compound & space group & system & method & result \\
\hline
Cs2EuNb5O15 & No. 55 & - & ML-r2SCAN meta-GGA & m_h 7 mₑ \\
Ca2ZnS3 & Cc & - & ML-r²SCAN and r²SCAN+rVV10 & static k value 8 \\
Fr2CeY2Zr2O10 & I4/mmm & - & ML-r2SCAN meta-GGA & shear elastic modulus 46 GPa \\
Ti4GeN2 & No. 63 & (130) surface & an ML model of the study of adsorption in HSE06+D4 (starting from r²SCAN's structures) & fluorine adsorption energy E_ads at the HSE06-D4 level -2.6 eV \\